ML-r2SCAN+rVV10 predicts that BaInMnSe4 (P-1) has a predicted Eg of 0.30 eV.
ML-r2SCAN gives CuNi8Ag4Pd (Cmmm) an unscreened plasma frequency of 5.10 eV.
ML-HSE06 predicts that a (01-15)-oriented surface of Al4C3 (R-3m) (from the bulk band edges) has an IP of 4.52 eV.
ML-r2SCAN gives Ba2MoO5 (Pnma) a mean κ_lat at 300 K with no phonon–isotope scattering (r2SCAN phonon BTE) of 1.43 W/(m K).
ML-r2SCAN gives Zr3RhN (Cmcm) a K0 of 173 GPa.
ML-r2SCAN+rVV10 gives melt-quenched amorphous Te0.63Ge0.25Se0.12 (remark: a learned potential made the glass) a density (d) of 5.23 g/cc.
ML-r2SCAN gives Zr5Ta6Zn16InPd27 (P-3m1) a shear modulus of 44.9 GPa.
ML-r2SCAN+rVV10 predicts that a hexagonal Ti3Se4 (11-20)/orthorhombic La2TiO5 (100) stack, lattice match 2 (remark: this method failed a lab check) has a work of separation of 1.18 J/m².
ML-r2SCAN predicts that crystalline W3Ir on amorphous HfSiO4 (remark: a learned potential made the glass; this method failed a lab check) has an effective work function of 4.60 eV.
ML-r2SCAN gives CaMg3 (Fm-3m) a shear modulus of 19.9 GPa.
ML-r2SCAN predicts that MgCo2Ga (Fm-3m) has a predicted Eg of 0.00 eV.
ML-r2SCAN+rVV10 predicts that Na (110)/Ti-terminated Ti3SiC2 (0001) (remark: this method failed a lab check) has a work of separation of 1.41 J/m².